Surrogate-model predictions

When a missing oxygen atom next to a lithium interstitial in monoclinic ZrO2 is calculated with ML-HSE06, the binding energy (positive if they attract) (v_O(0) + Li_i(+1) → v_O–Li_i(+1)) is 0.66 eV. We ran surrogate HSE06 on the Al-on-Si substitution and the Fe interstitial on neighbouring sites in 4H-SiC and found that its binding energy (positive if they attract) (between neutral defects) is 2.74 eV. We ran surrogate HSE06 on Ag on the Ga sublattice paired with the Y_Ga substitutional defect at nearest-neighbour distance in wurtzite GaN and found that its binding energy (positive if they attract) (between neutral defects) is 0.11 eV. When Te migration by the vacancy mechanism in AlN (space group P63mc) (wurtzite, on N's site, paired with a vacancy of N, charge +2) is calculated with surrogate r2SCAN, the migration enthalpy is 4.87 eV. When Pd atom at an interstitial site [+4] in HfO2 (space group P21/c) (monoclinic) is calculated with estimated r2SCAN, the rate-limiting migration barrier is 3.56 eV. When a complex of Zr on the Si site and an extra, interstitial F atom in silicon is calculated with ML-estimated HSE06, the fixed-charge binding energy for Zr_Si(0) + F_i(-1) → Zr_Si–F_i(-1) is 0.66 eV. When a single Be interstitial next to Br on the O sublattice in theta-Al2O3 is calculated with surrogate HSE06, the binding energy (positive if they attract) (Fermi level at the valence band's top) is -1.1 eV.